Estimates for ideal, clean interfaces

Formula	Theory	Work per unit area to separate the interface into two free surfaces [J/m^2]
film of Ru4Si3(001) (Pnma) on ZrIr3(100) (Pm-3m)	surrogate r²SCAN+rVV10	4.7
film of Zr2InN(10-10) (P63/mmc) on CaAg(010) (Cmcm)	surrogate r²SCAN+rVV10	1